Properties predicted by machine learning for known or invented materials (not simulated directly).

Formula; Space group; Functional; Estimated E_gap [eV]
RbRuOF5; P1; ML-HSE; 2.63
Ag3Br2Cl; P3m1; ML-HSE; 2.25
CaMnCr4SiO3(PO4)3(OH)5; C2/m; ML-HSE; 3.90
LaIn2BiTe2S4; Cmc21; ML-HSE; 1.85
Ba2ThTi6O16; R-3; ML-HSE; 4.34
Li2Mn3V3Br16; C2/m; ML-HSE; 0.88
BaCeN2; P63/mmc; ML-DD-RSH-CAM with spin-orbit coupling; 1.55
(O2)AgF6; P-1; ML-HSE; 1.72
BaCdBi; P4/nmm; ML-HSE; 0.00
Sr2MnO3S; P4/nmm; ML-HSE; 0.61
Y4V3In2O7; P-6; ML-HSE; 0.00
CaNi2(PO4)2; C2/c; ML-HSE; 4.96
GaRhWO6; P-1; ML-HSE; 2.51
Sr7Ru2Ta2Fe6; C2/c; ML-HSE; 0.00
LuInO3; R-3; ML-HSE; 4.28
CsHf2N3; Pm; ML-evGW0; 2.78